According to ML-r2SCAN+rVV10 with HSE06 band edges, a Cl-for-S substitution in NaS₃ in P2₁/m (remark: further charges may be stable) has a transition level above valence band (0/-1) of 0.95 eV.